Estimates, from a fitted model

ML-estimated Debye temperature Θ_D [K]:
PrCo1.8As1.68P0.32 = 322
KAs2Ru2 = 226
CaCrFeAs2 = 265
Ge<sub>2</sub>Pd = 257
Ca2Cu2Al = 303
Cs<sub>2.8</sub>Ag<sub>0.2</sub>SbSe<sub>4</sub> = 120
Hf<sub>5</sub>Ga<sub>1.04</sub>Sn<sub>1.96</sub> = 259
La4In3Co15Ge13 = 371